formula & method & remark & static dielectric constant \\
\hline
glassy Ca₀.₉₂Al₀.₀₈O₁.₀₄ & ML-r2SCAN & a learned potential made the glass & 13.3 \\
glassy Ga₀.₃₉Zr₀.₃₂Al₀.₂Si₀.₀₉O₁.₇₀₅ & ML-r2SCAN & a learned potential made the glass & 13.3 \\